# Machine-learning estimates for materials that may not exist (not simulated directly)

[ML-r²SCAN+rVV10] SnGeS3 (#14), for T = 300 K: lattice thermal conductivity (c) = 1.25 W/(m K)
[ML-r2SCAN] Er3LuS6 (#11), for T = 300 K: lattice thermal conductivity (c) = 2.99 W/(m K)
[ML-r2SCAN] Cs2GeO3 (#36), for T = 300 K: lattice thermal conductivity (c) = 1.07 W/(m K)
[ML-r2SCAN] monoclinic Li3BN2, for T = 300 K: lattice thermal conductivity (c) = 2.72 W/(m K)
[ML-r²SCAN+U] Fe4TaSr5O13 (#160), for T = 300 K: lattice thermal conductivity (c) = 2.31 W/(m K)
[ML-r2SCAN] BeMgS2 (#33), for T = 300 K: lattice thermal conductivity (c) = 19.3 W/(m K)
[ML-r²SCAN+rVV10] Sb4O5Cl2 (P21/c), at 300 K: lattice thermal conductivity (c) = 1.10 W/(m K)
[ML-r²SCAN+U] SrNbF6 (P-1), at 300 K: lattice thermal conductivity (c) = 1.18 W/(m K)